Estimates for ideal, clean interfaces

{"formula": "BN(0001) [P6_3/mmc] covered by Ni3P(101) [I-4]", "xc": "surrogate r²SCAN+rVV10", "remark": "this method failed a lab check: work of separation", "work of separation [J/m²]": 0.59}
{"formula": "Tb(0001) [P6_3/mmc] covered by Ti2C(111) [Fd-3m]", "xc": "surrogate r²SCAN+rVV10", "work of separation [J/m²]": 3.41}
{"formula": "P6/mmm NdGa2(10-11) on P63/mmc PtSn(10-10)", "xc": "surrogate r²SCAN+rVV10", "work of separation [J/m²]": 1.99}
{"formula": "SrTiN2(001) [P4/nmm] covered by HoMg(110) [Pm-3m]", "xc": "surrogate r²SCAN+rVV10", "remark": "this method failed a lab check: work of separation", "work of separation [J/m²]": 1.3}
{"formula": "LaB6(111) [Pm-3m] covered by Ti2GaN(0001) [P6_3/mmc]", "xc": "surrogate r²SCAN+rVV10", "work of separation [J/m²]": 4.14}
{"formula": "CuAu(101) on LaScO3(010) (orthorhombic perovskite structure)", "xc": "surrogate r²SCAN+rVV10", "remark": "this method failed a lab check: a work of adhesion's change between two substrates", "work of separation [J/m²]": 1.17}
{"formula": "PrMg(110) [Pm-3m] covered by Zr3Te(100) [I-4]", "xc": "surrogate r²SCAN+rVV10", "work of separation [J/m²]": 1.97}
{"formula": "ZrW2(111) [Fd-3m] covered by Gd2BiO2(001) [I4/mmm]", "xc": "surrogate r²SCAN+rVV10", "work of separation [J/m²]": 3.35}
{"formula": "BaNb4O6(100) [P4/mmm] covered by PdCu3(100) [Pm-3m]", "xc": "surrogate r²SCAN+rVV10", "work of separation [J/m²]": 2.64}
{"formula": "Co2FeAl(110) [Fm-3m] covered by CuTe(001) [Pmmn]", "xc": "surrogate r²SCAN+rVV10", "work of separation [J/m²]": 1.33}
{"formula": "ZnO(11-20) [P6_3mc] covered by TaSb2(001) [C2/m]", "xc": "surrogate r²SCAN+rVV10", "remark": "this method failed a lab check: work of separation", "work of separation [J/m²]": 1.97}
{"formula": "Cr3C2(001) [Pnma] covered by Pd3Te2(021) [Cmcm]", "xc": "surrogate r²SCAN+rVV10", "work of separation [J/m²]": 2.93}
{"formula": "B6P(10-11) [R-3m] covered by TiC(100) [Fm-3m]", "xc": "surrogate r²SCAN+rVV10", "remark": "this method failed a lab check: work of separation", "work of separation [J/m²]": 2.37}
{"formula": "Pm-3m HoRh(110) on I-4 Zr3Te(110)", "xc": "surrogate r²SCAN+rVV10", "work of separation [J/m²]": 3.19}
{"formula": "MoO2(101) [P4_2/mnm] covered by ZrSi2(001) [Cmcm]", "xc": "surrogate r²SCAN+rVV10", "work of separation [J/m²]": 2.47}
{"formula": "Cr5B3(112) [I4/mcm] covered by ZrAl3(001) [I4/mmm]", "xc": "surrogate r²SCAN+rVV10", "work of separation [J/m²]": 3.95}